Estimates for ideal, clean interfaces

## Ta₃B₂(110) [P4/mbm] covered by YAg(110) [Pm-3m]
surrogate r2SCAN+rVV10 results
W_sep: 3.4 J/m^2

## P-3m1 CaCd2Sb2(0001) on R-3m TlErS2(0001)
surrogate r2SCAN+rVV10 results
W_sep: 0.31 J/m^2

## Cu₂O(110) [Pn-3m] covered by LaS(100) [Fm-3m]
surrogate r2SCAN+rVV10 results
remark: this method failed a lab check: work of separation
W_sep: 1.89 J/m^2

## Li₃As(0001) [P6₃/mmc] covered by LuNbO₄(010) [C2/c]
surrogate r2SCAN+rVV10 results
W_sep: 0.66 J/m^2

## SnO(001) [P4/nmm] covered by NdPO₄(010) [P2₁/c]
surrogate r2SCAN+rVV10 results
W_sep: 0.26 J/m^2

## TiTc(111) [Pm-3m] covered by Cu(100) [Fm-3m]
surrogate r2SCAN+rVV10 results
W_sep: 3.36 J/m^2

## TlAgTe(100) [Pnma] covered by Nb₃Sn(100) [Pm-3n]
surrogate r2SCAN+rVV10 results
remark: this method failed a lab check: work of separation
W_sep: 1.87 J/m^2

## R-3 Y6WO12(11-20) on Fm-3m NaBr(100)
surrogate r2SCAN+rVV10 results
W_sep: 0.69 J/m^2

## Cu₂CdGeTe₄(110) [I-42m] covered by Au(110) [Fm-3m]
surrogate r2SCAN+rVV10 results
remark: this method failed a lab check: work of separation
W_sep: 1.32 J/m^2

## K₂PtS₂(011) [Immm] covered by PdSi(011) [Pnma]
surrogate r2SCAN+rVV10 results
remark: this method failed a lab check: work of separation
W_sep: 0.96 J/m^2

## Cr(111) [Im-3m] covered by LiZn(111) [Fd-3m]
surrogate r2SCAN+rVV10 results
W_sep: 2.96 J/m^2

## Cu₃VSe₄(100) [P-43m] covered by NbIr₃(100) [Pm-3m]
surrogate r2SCAN+rVV10 results
remark: this method failed a lab check: work of separation
W_sep: 2.02 J/m^2